Estimated by a model fitted to DFT

1. C2/m Pt3Si(10-1) on I4/mmm Sr2ZnN2(001): ML-estimated r2SCAN+rVV10 (remark: this method failed a lab check: work of separation) ideal work of separation (W_sep) 2.1 J m⁻²
2. ZrNi3(10-10)/Re(10-10): ML-estimated r2SCAN+rVV10 ideal work of separation (W_sep) 5.8 J m⁻²
3. TbHg(110)/Ga(111): ML-estimated r2SCAN+rVV10 ideal work of separation (W_sep) 2 J m⁻²
4. Fd-3m C(100) on F-43m ZnS(110): ML-estimated r2SCAN+rVV10 ideal work of separation (W_sep) 2.5 J m⁻²
5. Al(001) on N-ended Ta2N(11−21) (ε-Fe2N structure): ML-estimated r2SCAN+rVV10 (remark: this method has passed no lab check, and failed one on pairs that react) separation work 2 J m⁻²
6. Cu2CdSnS4(001)/Sr4As2O(001): ML-estimated r2SCAN+rVV10 ideal work of separation (W_sep) 1 J m⁻²
7. PdTe(10-10)/RuS2(100): ML-estimated r2SCAN+rVV10 (remark: this method failed a lab check: work of separation) ideal work of separation (W_sep) 1 J m⁻²
8. TbMg(100)/LaRh(111): ML-estimated r2SCAN+rVV10 ideal work of separation (W_sep) 1.9 J m⁻²
9. TiRu(110)/CuAlSe2(101): ML-estimated r2SCAN+rVV10 (remark: this method failed a lab check: work of separation) ideal work of separation (W_sep) 2 J m⁻²
10. Ti5Te4(110)/Co2MnSn(111): ML-estimated r2SCAN+rVV10 ideal work of separation (W_sep) 2.3 J m⁻²
11. Ru4Si3(001)/LaCuO3(01-12): ML-estimated r2SCAN+rVV10 ideal work of separation (W_sep) 4.2 J m⁻²
12. BaAg2(011)/Ir4Si5(001): ML-estimated r2SCAN+rVV10 ideal work of separation (W_sep) 1.9 J m⁻²
13. Cd(0001) on CaTiO3(100): ML-estimated r2SCAN+rVV10 (remark: this method failed a lab check: a work of adhesion's change between two substrates) separation work 0.5 J m⁻²
14. ZnTe(111)B/SrCl2(111): ML-estimated r2SCAN+rVV10 ideal work of separation (W_sep) 0.2 J m⁻²
15. ZrIr3(100)/WSe2(0001): ML-estimated r2SCAN+rVV10 (remark: this method failed a lab check: work of separation) ideal work of separation (W_sep) 1.6 J m⁻²
16. LaCuO2(01-12)/GaAs(110): ML-estimated r2SCAN+rVV10 ideal work of separation (W_sep) 0.7 J m⁻²
17. Sc4C3(110)/ZrS3(001): ML-estimated r2SCAN+rVV10 ideal work of separation (W_sep) 2.3 J m⁻²
18. P42/mnm TaO2(100) on R-3 SbI3(0001): ML-estimated r2SCAN+rVV10 (remark: this method failed a lab check: work of separation) ideal work of separation (W_sep) 0.2 J m⁻²
19. Fm-3m Rh2P(100) on I4/mcm CoSn2(110): ML-estimated r2SCAN+rVV10 ideal work of separation (W_sep) 3.3 J m⁻²
20. Cmcm Y3Ge4(001) on Pna21 MgGeN2(010): ML-estimated r2SCAN+rVV10 (remark: this method failed a lab check: work of separation) ideal work of separation (W_sep) 1.9 J m⁻²
21. Rh2P(110)/CeO2(110): ML-estimated r2SCAN+rVV10 (remark: this method failed a lab check: work of separation) ideal work of separation (W_sep) 1.8 J m⁻²
22. AuZn(110)/YCu5(11-21): ML-estimated r2SCAN+rVV10 ideal work of separation (W_sep) 2.9 J m⁻²
23. Ti5Se4(100)/LaZn5(11-21): ML-estimated r2SCAN+rVV10 ideal work of separation (W_sep) 1.2 J m⁻²
24. C2/m Nb2Se(001) on Pnma Ni2Si(101): ML-estimated r2SCAN+rVV10 ideal work of separation (W_sep) 2 J m⁻²
25. LiPd(10-10)/Pt2Si(112): ML-estimated r2SCAN+rVV10 ideal work of separation (W_sep) 3.6 J m⁻²
26. TbHg(100)/YAlO3(001): ML-estimated r2SCAN+rVV10 (remark: this method failed a lab check: work of separation) ideal work of separation (W_sep) 1.9 J m⁻²
27. CdP2(100)/KBr(100): ML-estimated r2SCAN+rVV10 ideal work of separation (W_sep) 0.3 J m⁻²
28. TiAlN2(110) [rock salt (100)]/monoclinic Ga2O3(100): ML-estimated r2SCAN+rVV10 (remark: this method failed a lab check: work of separation) ideal work of separation (W_sep) 2.9 J m⁻²
29. Ta2B(001)/ScPd3(110): ML-estimated r2SCAN+rVV10 ideal work of separation (W_sep) 4.4 J m⁻²
30. NiAl(110)/fcc Co(100): ML-estimated r2SCAN+rVV10 ideal work of separation (W_sep) 3.7 J m⁻²
31. AuSn(10-10)/LaGa2(10-12): ML-estimated r2SCAN+rVV10 ideal work of separation (W_sep) 2.1 J m⁻²
32. FeRh(100)/TiAl(110): ML-estimated r2SCAN+rVV10 ideal work of separation (W_sep) 3.7 J m⁻²